Predictions of a model fitted to DFT for possibly hypothetical materials (not first-principles results):

With ML-DFT-r2SCAN, we obtain for Mg4RhCu (space group No. 125) an unscreened Drude ħω_p of 5.57 eV.
With ML-DFT-r2SCAN, we obtain for InPt2 (space group No. 12) an unscreened Drude ħω_p of 5.05 eV.
Calculations on Ho2Te17 (space group No. 166) with ML-DFT-r2SCAN yield an unscreened Drude ħω_p of 2.41 eV.
With ML-DFT-r2SCAN, we obtain for ErIrGe3 (space group No. 65) an unscreened Drude ħω_p of 3.99 eV.
With ML-DFT-r2SCAN, we obtain for La3Al3Ga3Ag4 (space group No. 141) an unscreened Drude ħω_p of 2.75 eV.
With ML-DFT-r2SCAN, we obtain for Sc3Al4Ga4 (space group No. 71) an unscreened Drude ħω_p of 3.67 eV.
Calculations on Y4Zn4Co2Si2Ge3 (space group Pmmn) with ML-DFT-r2SCAN yield an unscreened Drude ħω_p of 2.44 eV.
With ML-DFT-r2SCAN, we obtain for Ni5Ga2Pd3Sn (space group No. 187) an unscreened Drude ħω_p of 4.30 eV.
Calculations on YMgRh2Al (space group No. 129) with ML-DFT-r2SCAN yield an unscreened Drude ħω_p of 4.12 eV.
With ML-DFT-r2SCAN, we obtain for YSc3Sr (space group Pmmn) an unscreened Drude ħω_p of 1.90 eV.
With ML-DFT-r2SCAN, we obtain for Np2Rh5Ga (space group Pbam) an unscreened Drude ħω_p of 2.62 eV.
With ML-DFT-r2SCAN, we obtain for ZrNiRhSi2 (space group No. 119) an unscreened Drude ħω_p of 4.08 eV.
With ML-DFT-r2SCAN, we obtain for CaPd6Au (space group No. 123) an unscreened Drude ħω_p of 4.56 eV.
Calculations on BiHfTe2 (space group No. 164) with ML-r²SCAN+rVV10 yield an unscreened Drude ħω_p of 4.48 eV.
Calculations on CrVRuSb (space group No. 216) with ML-DFT-r2SCAN yield an unscreened Drude ħω_p of 2.33 eV.
Calculations on Nb6WRh (space group No. 139) with ML-DFT-r2SCAN yield an unscreened Drude ħω_p of 5.39 eV.
With ML-DFT-r2SCAN, we obtain for Ca3Ge8 (space group No. 71) an unscreened Drude ħω_p of 4.83 eV.
Calculations on PdRh3Ga4 (space group Pmmm) with ML-DFT-r2SCAN yield an unscreened Drude ħω_p of 5.01 eV.
With ML-DFT-r2SCAN, we obtain for YHfAg2As2 (space group No. 194) an unscreened Drude ħω_p of 3.11 eV.
Calculations on Y2Pt4AuBi3 (space group No. 166) with ML-DFT-r2SCAN yield an unscreened Drude ħω_p of 3.72 eV.
With ML-DFT-r2SCAN, we obtain for Ba2In3Sn (space group No. 25) an unscreened Drude ħω_p of 2.61 eV.
Calculations on La6C2As5H6 (space group No. 166) with ML-DFT-r2SCAN yield an unscreened Drude ħω_p of 1.72 eV.
Calculations on Ba8In2Ag5RuAu2 (space group P4/nmm) with ML-DFT-r2SCAN yield an unscreened Drude ħω_p of 2.42 eV.
Calculations on YHf2Pd4Si4 (space group No. 71) with ML-DFT-r2SCAN yield an unscreened Drude ħω_p of 2.52 eV.
With ML-DFT-r2SCAN, we obtain for La12CoGe4Ir (space group No. 139) an unscreened Drude ħω_p of 2.12 eV.
Calculations on Sc7Ni3P3S5 (space group No. 25) with ML-DFT-r2SCAN yield an unscreened Drude ħω_p of 2.38 eV.
With ML-DFT-r2SCAN, we obtain for Y3Ga8Al3 (space group No. 12) an unscreened Drude ħω_p of 4.06 eV.
With ML-DFT-r2SCAN, we obtain for Ti2AlGe (space group No. 11) an unscreened Drude ħω_p of 3.26 eV.
Calculations on Mg4Pt5Sb4 (space group No. 160) with ML-DFT-r2SCAN yield an unscreened Drude ħω_p of 4.35 eV.
With ML-DFT-r2SCAN, we obtain for Ca2NiSn3 (space group No. 69) an unscreened Drude ħω_p of 3.29 eV.
Calculations on RbV2OS2 (space group No. 107) with ML-DFT-r2SCAN yield an unscreened Drude ħω_p of 1.50 eV.
With ML-DFT-r2SCAN, we obtain for V2In2Cu3Ni3Pt2Au2 (space group No. 139) an unscreened Drude ħω_p of 3.65 eV.